Machine-learning estimates, not calculations

| Crystal | Method | Remark | Work of separation [J/m²] |
|---|---|---|---|
| F-43m CdS(100) on I-42d CdGeAs2(100) | ML-predicted r2SCAN+rVV10 | - | 1.5 |
| Ce(001)/Hf-terminated orthorhombic perovskite-type SrHfO3(101) | ML-predicted r2SCAN+rVV10 | this method failed a lab check: a work of adhesion's change between two substrates | 1.79 |